Surrogate-model predictions for materials that may not exist (not first-principles results).

Calculations on the junction between CaSnO3 and SrHfO3 on a (001) PrScO3 substrate with an ML model of a dielectric-dependent hybrid + spin-orbit coupling (remark: this method failed a lab check) yield a hole barrier from the first layer into the second of -0.23 eV.

With ML-r2SCAN with HSE06's shift, we obtain for glassy 51Ta2O5–29Sc2O3–20La2O3 (mol%) (remark: a learned potential made the glass; this method failed a lab check) a predicted Tauc gap of 4.95 eV.

Calculations on I-4m2 KGa3(112) on P21/c Ca3WO6(001) with ML-r2SCAN+rVV10 (remark: this method failed a lab check) yield a work of separation of 1.05 J/m².

With ML-r2SCAN+U, we obtain for the interchange of one Ba atom and one La atom in Ba2LaFe3O8 (space group P4/mmm, tetragonal) (charge: 0) an energy to exchange two nearby atoms of 0.79 eV.

Calculations on BeGeOSe2 (0 0 1) (space group P2_12_12_1, orthorhombic) (from the bulk band edges) with ML-HSE yield an ionization potential of 6.74 eV.

With ML-r²SCAN, we obtain for Al2S3 (11-23) (space group R-3c, rhombohedral) a surface energy of 0.51 J/m2.

With ML-HSE06 on a learned potential's paths, we obtain for migration of the barium vacancy in Ba2YNpO6 (space group C2/m, monoclinic) (ion charge: 2, path: the easiest) a migration barrier of 2.18 eV.

With ML-r²SCAN, we obtain for La2NiCu2 (0 0 1) (space group C2/m, monoclinic) a surface energy of 0.84 J/m2.

With ML-r2SCAN+rVV10, we obtain for SrCl2(111) on top of Ar(100) (remark: this method failed a lab check) a work of separation of 0.12 J/m².

Calculations on CaGeN2(001) on top of Cu2CdSiTe4(001) with ML-r2SCAN+rVV10 (remark: this method failed a lab check) yield a work of separation of 1.15 J/m².

Calculations on CoSn2(110) on top of Rh(111) with ML-r2SCAN+rVV10 (remark: this method failed a lab check) yield a work of separation of 3.35 J/m².

With ML-r²SCAN, we obtain for the interchange of one Li atom and one Ga atom in chalcopyrite LiGaSe2 (charge: 0) an energy to exchange two nearby atoms of 1.45 eV.